# Estimates from a network trained on simulations for possibly hypothetical materials

Task: estimate the ML-r2SCAN+rVV10 with HSE06 band edges result for face-centered cubic Au (100) on rhombohedral RbLaO2 (10-14) (remark: this method failed a lab check).
Answer: electron barrier 3.0 eV